Paired Ge-on-Pt and Pt-on-Ge antisites in cubic lanthanum platinum germanide (LaPt₄Ge₁₂) (Im-3) (charge: 0) was studied in ML-r²SCAN, where its total energy change on exchanging the positions of two nearby atoms equals 1.47 eV.
Within ML-r²SCAN, paired Ra-on-Ag and Ag-on-Ra antisites in orthorhombic radium silver phosphide (RaAg₂P₄) (Fddd) (charge: 0) is found to have a total energy change on exchanging the positions of two nearby atoms of 2.75 eV.
Ni and V on each other's sites in AgNiV (F-43m) (charge: 0) was studied in ML-r²SCAN+rVV10, where its total energy change on exchanging the positions of two nearby atoms equals 0.52 eV.
Within ML-r²SCAN, paired B-on-Si and Si-on-B antisites in triclinic Cu₃Si₃B₂ (P1) (charge: 0) is found to have a total energy change on exchanging the positions of two nearby atoms of 0.69 eV.
Paired Ga-on-Sb and Sb-on-Ga antisites in cubic gallium antimonide (GaSb) (F-43m) (charge: 0) was studied in ML-r²SCAN+rVV10, where its total energy change on exchanging the positions of two nearby atoms equals 1.37 eV.
Within ML-r²SCAN, paired Y-on-Ir and Ir-on-Y antisites in tetragonal yttrium iridium silicide (YIrSi) (I4/mmm) (charge: 0) is found to have a total energy change on exchanging the positions of two nearby atoms of 4.48 eV.
Within ML-r²SCAN+rVV10, paired Bi-on-Po and Po-on-Bi antisites in trigonal Bi₂Po (P-3m1) (charge: 0) is found to have a total energy change on exchanging the positions of two nearby atoms of 0.00 eV.
Paired Pd-on-Sc and Sc-on-Pd antisites in tetragonal Sc-Pd compound ScPd₃ (I4/mmm) (charge: 0) was studied in ML-r²SCAN, where its total energy change on exchanging the positions of two nearby atoms equals 1.91 eV.
Paired Al-on-Zn and Zn-on-Al antisites in rhombohedral ZnAlAsSe (R3m) (charge: 0) was studied in ML-r²SCAN, where its total energy change on exchanging the positions of two nearby atoms equals 0.44 eV.
Paired Pd-on-Sb and Sb-on-Pd antisites in hexagonal palladium antimonide (Pd₂Sb₃) (P6₃/mmc) (charge: 0) was studied in ML-r²SCAN, where its total energy change on exchanging the positions of two nearby atoms equals 2.06 eV.
Within ML-r²SCAN+rVV10, paired Ru-on-Al and Al-on-Ru antisites in tetragonal Al₅Si₃Ru₄ (P-4n2) (charge: 0) is found to have a total energy change on exchanging the positions of two nearby atoms of 2.63 eV.
Within ML-r²SCAN, paired Sb-on-Zr and Zr-on-Sb antisites in cubic zirconium antimonide (ZrSb₃) (Pm-3m) (charge: 0) is found to have a total energy change on exchanging the positions of two nearby atoms of 1.61 eV.
Paired Au-on-Ti and Ti-on-Au antisites in orthorhombic titanium gold phosphide (TiAuP) (Pnma) (charge: 0) was studied in ML-r²SCAN, where its total energy change on exchanging the positions of two nearby atoms equals 2.12 eV.
Tl and Sn on each other's sites in Tl4Sn3O12 (P1) (charge: 0) was studied in ML-r²SCAN, where its total energy change on exchanging the positions of two nearby atoms equals 0.54 eV.
Within ML-r²SCAN, paired Cr-on-Cu and Cu-on-Cr antisites in spinel CuCr₂Te₄ (charge: 0) is found to have a total energy change on exchanging the positions of two nearby atoms of 1.48 eV.
Within ML-r²SCAN, paired Ge-on-In and In-on-Ge antisites in hexagonal indium germanide (In₂Ge) (P-62m) (charge: 0) is found to have a total energy change on exchanging the positions of two nearby atoms of 0.55 eV.
Cr and Zr on each other's sites in ZrCrBi (Pnma) (charge: 0) was studied in ML-r²SCAN, where its total energy change on exchanging the positions of two nearby atoms equals 1.51 eV.
Within ML-r²SCAN, paired Ti-on-C and C-on-Ti antisites in tetragonal zirconium titanium gallium carbide (ZrTi₂GaC) (P4/mmm) (charge: 0) is found to have a total energy change on exchanging the positions of two nearby atoms of 6.28 eV.
Paired Si-on-Ge and Ge-on-Si antisites in orthorhombic SiGe₂ (Fmmm) (charge: 0) was studied in ML-r²SCAN, where its total energy change on exchanging the positions of two nearby atoms equals -0.04 eV.
Paired Ag-on-Cd and Cd-on-Ag antisites in tetragonal silver cadmium aluminum telluride (AgCd₂AlTe₄) (I-42m) (charge: 0) was studied in ML-r²SCAN+rVV10, where its total energy change on exchanging the positions of two nearby atoms equals 0.24 eV.
Paired Sr-on-Y and Y-on-Sr antisites in double perovskite strontium yttrium ruthenate (charge: 0) was studied in ML-r²SCAN, where its total energy change on exchanging the positions of two nearby atoms equals 1.56 eV.
Within ML-r²SCAN, paired K-on-Cu and Cu-on-K antisites in triclinic potassium copper fluoride (KCuF₃) (P-1) (charge: 0) is found to have a total energy change on exchanging the positions of two nearby atoms of 2.23 eV.
Paired Cu-on-Fe and Fe-on-Cu antisites in tetragonal Fe-Cu-Rh compound FeCuRh (P4/nmm) (charge: 0) was studied in ML-r²SCAN, where its total energy change on exchanging the positions of two nearby atoms equals 0.05 eV.
Within ML-r²SCAN, paired Ti-on-Si and Si-on-Ti antisites in trigonal Ti₃SiO₈ (P3₂21) (charge: 0) is found to have a total energy change on exchanging the positions of two nearby atoms of 0.29 eV.